the β-Al0.25In0.5Ga1.25O3/β-(AlxIn1−x)2O3 (x = 0.75) heterojunction, pseudomorphic on β-Al0.25Ga1.75O3(−201) was studied in an ML model of a dielectric-dependent hybrid + spin-orbit coupling (remark: this method failed a lab check), where its band offset VBM(β-Al0.25In0.5Ga1.25O3) − VBM(β-Al1.5In0.5O3) equals 0.4 eV. Within an ML model of a dielectric-dependent hybrid + spin-orbit coupling, the β-Al1.25In0.25Ga0.5O3/β-AlxIn1−xGaO3 (x = 0.75) heterojunction, pseudomorphic on β-Al0.25Ga1.75O3(010) (remark: this method failed a lab check) is found to have a band offset VBM(β-Al1.25In0.25Ga0.5O3) − VBM(β-Al0.75In0.25GaO3) of -0.2 eV. Within an ML model of a dielectric-dependent hybrid + spin-orbit coupling, the SrSnO3/BaSnxTi1−xO3 (x = 0.25) heterojunction, pseudomorphic on NaNbO3(001) (remark: this method failed a lab check) is found to have a band offset VBM(SrSnO3) − VBM(BaSn0.25Ti0.75O3) of -0.8 eV. Within an ML model of a dielectric-dependent hybrid + spin-orbit coupling, the CaSnN3/PbTiO3 heterojunction, pseudomorphic on SrHf0.25Sn0.75O3(001) (remark: this method failed a lab check) is found to have a band offset VBM(CaSnN3) − VBM(PbTiO3) of -1.2 eV.